Estimated by a model fitted to DFT

tetragonal MoSi₂(101)/rhombohedral KErTe₂(101̄4) | estimated r2SCAN+rVV10 (remark: this method failed a lab check: work of separation) | work of separation: 0.96 J/m²
CsCl-type YbIn(110)/orthorhombic ZnSiN₂(010) | estimated r2SCAN+rVV10 (remark: this method failed a lab check: work of separation) | work of separation: 1.84 J/m²
orthorhombic Pd₃Te₂(010)/TiSi₂(111) [Fddd] | estimated r2SCAN+rVV10 | work of separation: 2.26 J/m²
fcc Au(110)/orthorhombic Nb₂C(100) | estimated r2SCAN+rVV10 | work of separation: 3.63 J/m²
Fd-3m HfW2(100) on Im-3m Nb(100) | estimated r2SCAN+rVV10 | work of separation: 5.23 J/m²
cubic HfO₂(111)/zircon-type TbPO₄(100) | estimated r2SCAN+rVV10 | work of separation: 1.39 J/m²
monoclinic NbAs₂(101̄)/cubic CoSi(100) | estimated r2SCAN+rVV10 | work of separation: 1.79 J/m²
orthorhombic YSi(111)/cubic RuAl(100) | estimated r2SCAN+rVV10 | work of separation: 5.05 J/m²